formula & space group & system & functional & remark & result \\
\hline
amorphous Hf60Ga22Zr12Fe6 oxide & - & - & ML-r2SCAN+rVV10 & a learned potential made the glass & formation energy E_f -3.32 eV/atom \\
Al2In2BiAs3 & P-43m & - & ML-r2SCAN and r2SCAN+rVV10 & - & static k value 14.4 \\
amorphous 73.9Al2O3·20.9SrO·5.2CaO & - & - & ML-r2SCAN with HSE06's shift & a learned potential made the glass; this method failed a lab check & estimated Tauc gap 5.47 eV \\
Ra2LaSmO6 & C2/m & - & ML-DFT-HSE06 & 4f levels left out & estimated E_g 3.50 eV \\
orthorhombic TiGaSi3Mo3 & No. 25 & - & ML-DFT-r2SCAN & - & shear modulus 129 GPa \\
PbHf0.75Ti0.25O3/LaIn0.5Lu0.5O3 heterojunction, (001) orientation, at the in-plane lattice constant of LaAl0.25In0.75O3 & - & - & an ML model of a dielectric-dependent hybrid + SOC & this method failed a lab check & conduction band lineup (LaIn0.5Lu0.5O3 measured from PbHf0.75Ti0.25O3) 2.28 eV \\
hexagonal Ba2PtMgGe2 & No. 193 & - & ML-r2SCAN+rVV10 & - & estimated E_g 0.00 eV \\
orthorhombic LaPdSc2 & No. 63 & - & ML-DFT-r2SCAN & - & bulk resistivity at room temperature 103 micro-ohm cm \\
largely disordered La3Si on a HfSiO4 substrate & - & - & ML-DFT-r2SCAN & a learned potential made the glass; this method failed a lab check & effective work function 3.60 eV \\
hexagonal TaMn6Ge6 & No. 191 & neutral Ge vacancy, Ge-rich & ML-DFT-r2SCAN & - & E_form 1.80 eV \\
Li2Se (111) [Fm-3m]/LaAlO3 (110) [Pm-3m] junction & - & - & ML-r2SCAN+rVV10 with HSE06 band edges & - & valence band lineup (Li2Se measured from LaAlO3) 2.34 eV \\
cubic Na4CdNp3O12 & No. 229 & - & ML-DFT-r2SCAN & - & electron effective mass m* 2.42 m_0 \\
orthorhombic BiIrSe3 & No. 62 & - & ML-r2SCAN+rVV10 & - & shear modulus 29.9 GPa \\
HfCoP & Pnma & (112) surface & ML-DFT-r2SCAN & - & WF 4.07 eV \\
rock-salt LiI & - & - & ML-DFT-r2SCAN & - & static k value 16.2 \\
Hf3ZrC2 & C2/m & (101) surface & ML-DFT-r2SCAN & - & WF 3.64 eV \\
ErZn12/GaN (0001) Schottky contact & - & - & ML-r2SCAN with HSE06 band edges & this method failed a lab check; 4f levels left out & φ_Bn 1.18 eV \\
tetragonal MgCu4Al8(110) slab & No. 139 & - & ML-RPBE & - & adsorption energy of atomic carbon at the GGA-RPBE level 2.83 eV \\
monoclinic Cd2ZnS3 & No. 9 & substitutional F impurity at the S site & ML-DFT-HSE06 & further charges may be stable & (1+/0) level relative to the valence band maximum 2.32 eV \\
orthorhombic SrCa2Ir6O15 & No. 63 & - & ML-DFT-r2SCAN & - & formation energy -1.47 eV/atom \\
1L-WSe2 in contact with In (101) & - & - & ML-r2SCAN+rVV10 & - & unrelaxed work of adhesion 0.39 J/m2 \\
tetragonal Sr5Ni2Sb & No. 140 & - & ML-DFT-r2SCAN & - & free-carrier plasma frequency 1.74 eV \\
GaAs0.625P0.375/GaAs on AlAs0.6875P0.3125(001) & - & - & ML-HSE06 + SOC & this method failed a lab check & valence band lineup (GaAs0.625P0.375 measured from GaAs) -0.18 eV \\
SrSnO3/BiSc0.25In0.75O3 heterojunction, (001) orientation, at the in-plane lattice constant of SrTiO3 & - & - & an ML model of a dielectric-dependent hybrid + SOC & this method failed a lab check & conduction band lineup (BiSc0.25In0.75O3 measured from SrSnO3) 0.59 eV \\
Al0.75Ga0.25N/In0.125Al0.5Ga0.375N on Cd0.0625Zn0.9375O(0001) & - & - & ML-HSE06 + SOC & this method failed a lab check & conduction band lineup (In0.125Al0.5Ga0.375N measured from Al0.75Ga0.25N) -0.63 eV \\
P63/mmc Ru(10-11) on C2/c PrNbO4(010) & - & - & ML-r2SCAN+rVV10 with HSE06 band edges & this method failed a lab check; 4f levels left out & φ_Bn 1.09 eV \\
a-Al0.72Ti0.28O1.113N0.351 & - & - & ML-DFT-HSE06 & a learned potential made the glass & estimated E_g (with band tails) 3.39 eV \\
HfZrO4 & Cmmm & - & ML-PBE0 & - & high-frequency dielectric constant 4.16 \\
NbIr/AlN (10-10) Schottky contact & - & - & ML-r2SCAN with HSE06 band edges & this method failed a lab check & φ_Bn 2.80 eV \\
In0.125Al0.875Sb/In0.125Al0.875As on In0.25Ga0.75As(110) & - & - & ML-HSE06 + SOC & this method failed a lab check & valence band lineup (In0.125Al0.875Sb measured from In0.125Al0.875As) 1.23 eV \\
monoclinic Sr5Mg10Co4Pd6 & No. 11 & - & ML-DFT-r2SCAN & - & free-carrier plasma frequency 2.28 eV \\
monoclinic K2SnTe3(010) slab & No. 12 & - & ML-DFT-r2SCAN & - & ionization potential 4.65 eV \\